Estimates for ideal, clean interfaces

When Fd-3m ZrW2(110) covered by I4/m Nb5Te4(100) is calculated with surrogate r2SCAN+rVV10, the work of separation is 2.1 J/m2.
We ran surrogate r2SCAN+rVV10 on a Ca(001) coating on Ta-terminated Ta2N(0001) (remark: this method has passed no lab check, and failed one on pairs that react) and found that its work of separation is 2.3 J/m2.